Machine-learning estimates, not calculations

Q: What does surrogate HSE06 hybrid DFT give for Ga on Zn's site next to In on O's site in InGaZnO4 in P2/m (an ordered alloy)?
A: The binding energy (positive if they attract) (Ga_Zn(+1) + In_O(0) → Ga_Zn–In_O(+1)) is 0.69 eV.

Q: What does surrogate HSE06 hybrid DFT give for Lu on the Si site adjacent to F on the O site in alpha-quartz SiO2 in P3_221?
A: The binding energy (positive if they attract) (between neutral defects) is 6.27 eV.

Q: What does ML-HSE06 hybrid DFT give for Au on Si's site next to interstitial N in diamond cubic Si in Fd-3m?
A: The binding energy (positive if they attract) (between neutral defects) is 1.46 eV.

Task: estimate the ML-predicted HSE06 hybrid DFT result for Re on Zr's site next to interstitial H in monoclinic ZrO2 in P21/c.
Answer: binding energy (positive if they attract) (Fermi level at the conduction band's bottom) -0.03 eV

Q: What does ML-estimated HSE06 hybrid DFT give for Be on Hf's site next to Y on Hf's site in monoclinic HfO2 in P21/c (remark: shallow levels aren't counted)?
A: The transition level above valence band (+1/0) is 0.62 eV.

Q: What does ML-estimated HSE06 hybrid DFT give for Zr on the Al site adjacent to O on the N site in AlN (remark: shallow levels aren't counted)?
A: The transition level above valence band (+1/0) is 4.26 eV.

Task: estimate the surrogate HSE06 hybrid DFT result for Sr on the C site adjacent to Sc on the Si site in 4H-SiC in P6_3mc.
Answer: binding energy (positive if they attract) (between neutral defects) 2.3 eV

Task: estimate the estimated HSE06 hybrid DFT result for Ca on Ge's site next to interstitial H in alpha-quartz GeO2 in P3121.
Answer: binding energy (positive if they attract) (between neutral defects) 5.01 eV

Q: What does ML-estimated HSE06 hybrid DFT give for Li on Ga's site next to interstitial Na in wurtzite GaN in P63mc?
A: The binding energy (positive if they attract) (between neutral defects) is 3.73 eV.

Q: What does surrogate HSE06 hybrid DFT give for Zn at a substitutional site adjacent to Ga at a substitutional site in Ge (remark: shallow levels aren't counted)?
A: The transition level above valence band (-1/-2) is 0.27 eV.

Q: What does ML-predicted HSE06 hybrid DFT give for S on the P site adjacent to As on the Ga site in GaP (remark: shallow levels aren't counted)?
A: The transition level below conduction band (+1/-1) is 0.02 eV.

Task: estimate the ML-predicted HSE06 hybrid DFT result for Ti on the W site adjacent to Ga on the W site in 2H-WSe2.
Answer: binding energy (positive if they attract) (Ga_W(-1) + Ti_W(0) → Ga_W–Ti_W(-1)) 0.3 eV

Q: What does ML-predicted HSE06 hybrid DFT give for an interstitial Cu atom adjacent to Lu at a substitutional site in cubic diamond (C)?
A: The binding energy (positive if they attract) (Lu_C(+1) + Cu_i(+1) → Lu_C–Cu_i(+2)) is 1.09 eV.

Task: estimate the ML-estimated HSE06 hybrid DFT result for Ag on Ge's site next to interstitial Cu in zinc-blende SiGe in F-43m (an ordered alloy) (remark: shallow levels aren't counted).
Answer: transition level above valence band (+1/0) 0.15 eV

Q: What does estimated HSE06 hybrid DFT give for La on the In site adjacent to Fe on the In site in bixbyite In2O3?
A: The binding energy (positive if they attract) (Fe_In(0) + La_In(0) → Fe_In–La_In(0)) is 0.18 eV.

Task: estimate the ML-estimated HSE06 hybrid DFT result for an interstitial Li atom adjacent to P on the Ce site in fluorite CeO2.
Answer: binding energy (positive if they attract) (P_Ce(+2) + Li_i(+1) → P_Ce–Li_i(+3)) 0.38 eV

Q: What does estimated HSE06 hybrid DFT give for F on As's site next to W on Ga's site in zinc-blende GaAs in F-43m (remark: shallow levels aren't counted)?
A: The transition level below conduction band (0/-1) is 0.2 eV.

Q: What does ML-predicted HSE06 hybrid DFT give for Ge on the Al site adjacent to B on the Al site in α-Al2O3 (remark: shallow levels aren't counted)?
A: The transition level above valence band (-1/-3) is 7.4 eV.

Q: What does ML-HSE06 hybrid DFT give for Ge on the Mo site adjacent to Be on the Mo site in 2H-MoS2 in P6_3/mmc?
A: The binding energy (positive if they attract) (Be_Mo(-1) + Ge_Mo(0) → Be_Mo–Ge_Mo(-1)) is 0.55 eV.

Q: What does ML-predicted HSE06 hybrid DFT give for Sb on W's site next to Se on S's site in 2H-WS2 in P63/mmc?
A: The binding energy (positive if they attract) (Sb_W(-1) + Se_S(0) → Sb_W–Se_S(-1)) is -0.11 eV.

Q: What does ML-predicted HSE06 hybrid DFT give for C on Te's site next to Na on Cd's site in zinc-blende CdTe in F-43m (remark: shallow levels aren't counted)?
A: The transition level below conduction band (+1/-1) is 1.2 eV.

Q: What does ML-predicted HSE06 hybrid DFT give for a native Zn interstitial adjacent to In on the Zn site in ZnO?
A: The binding energy (positive if they attract) (between neutral defects) is -0.5 eV.

Q: What does ML-HSE06 hybrid DFT give for Y on the Zr site adjacent to Na on the Zr site in ordered Hf0.5Zr0.5O2 in Pc (atomically ordered alloy)?
A: The binding energy (positive if they attract) (Na_Zr(+1) + Y_Zr(0) → Na_Zr–Y_Zr(+1)) is 0.68 eV.

Task: estimate the surrogate HSE06 hybrid DFT result for an interstitial Fe atom adjacent to Mo on the Ga site in monoclinic Ga2O3 (remark: shallow levels aren't counted).
Answer: transition level above valence band (+2/+1) 2.54 eV